1. V3W5Cu2 (No. 2), (11-3) surface plane: ML-RPBE adsorption energy of NH2 calculated with the RPBE functional -1.03 eV
2. Ti6Ir5Pt2 (No. 12), (010) surface plane: an ML model of the study of adsorption in HSE06 (starting from r2SCAN's structures) E_ad of H using HSE06 -0.91 eV
3. TbReCo (No. 63), (041) surface plane: ML-RPBE adsorption energy of COOH calculated with the RPBE functional -2.20 eV
4. ScAg4Y (F-43m), (100) surface: ML-RPBE E_ad of N using RPBE -1.40 eV